Values estimated by a neural network for known or invented materials (not calculations):

When Cu4ZrO4 in I-42m is calculated with ML-r²SCAN+rVV10, the vibrational free energy at 100 K is 46.4 meV per atom. When Sr3V5Ag3Sb6C2 in I-4m2 is calculated with ML-r²SCAN, the reflectance at a wavelength of 650 nm is 42.8 %. We ran ML-r²SCAN+rVV10 and r²SCAN on ScInGeS4 in P21 and found that its second-order elastic constant C66 is 18.9 GPa. When Th5Ag2Bi in I4/mcm is calculated with ML-r²SCAN, the ωp,max is 2.73 eV. We ran ML-r²SCAN+U on Li4Ti2V3O10 in P-1 (at 300 K) and found that its upper cut-off frequency enclosing 50% of the integrated spectral thermal conductivity κ(ω) is 94 cm^-1. When a film of cubic HfIr3(111) on hexagonal YCo5(10-10) is calculated with ML-r²SCAN+rVV10, the contact potential Vc is 0.44 eV. We ran ML-r²SCAN shifted to the HSE06 gap on Mg3BN3 in P63/m and found that its Abbe's number is 20.3. When Ba2Ga3Ag6Bi3As4Se20 in P-1 is calculated with ML-r²SCAN+rVV10 shifted to the HSE06 gap, the Δn (long-wavelength limit) is 0.166. When FeMoO3 in P-1 is calculated with ML-r²SCAN+U, the energy offset ΔE to the next same-spin valence band is 0.057 eV. We ran ML-r²SCAN+rVV10 on a neutral Se vacancy in Pt4SeS3 in P-1 (Se-rich) and found that its variation of the total magnetic moment is 0.00 Bohr magnetons. When AuFeGe2O7 in P-1 (at 300 K) is calculated with ML-r²SCAN+U, the percentage contribution of tunneling to thermal conductivity is 6.8. When Dy on Na's site in Na2HfGe2O7 in P-1 (in the growth that favours it most) is calculated with ML-r²SCAN with HSE06 band edges (remark: further charges may be stable), the formation energy (charge +2, Fermi level at VBM) is -5.79 eV.